Predictions of a model fitted to DFT (not first-principles results)

[ML-r²SCAN with HSE06 band edges] PtGe/SiGe (110) interface (remark: this method failed a lab check): n-type barrier height = 0.86 eV
[ML-r²SCAN with HSE06 band edges] Rh2Sn on diamond(111) (remark: this method failed a lab check): n-type barrier height = 4.20 eV
[ML-r²SCAN with HSE06 band edges] TaSn2 on Si(110), with segregated La (remark: this method failed a lab check): n-type barrier height = 0.42 eV
[ML-r²SCAN with HSE06 band edges] TiGa3/Si (110) interface, with Zn segregation (remark: this method failed a lab check): n-type barrier height = 0.48 eV
[ML-r²SCAN with HSE06 band edges] Ti2AlC/AlN (0001) interface (remark: this method failed a lab check): n-type barrier height = 3.20 eV
[ML-r²SCAN with HSE06 band edges] YB12/GaSb (001) interface (remark: this method failed a lab check): n-type barrier height = 0.34 eV
[ML-r²SCAN with HSE06 band edges] CuZn on BP(001) (remark: this method failed a lab check): n-type barrier height = 1.17 eV
[ML-r²SCAN with HSE06 band edges] TaNi3/GaN (000-1) interface (remark: this method failed a lab check): n-type barrier height = 1.14 eV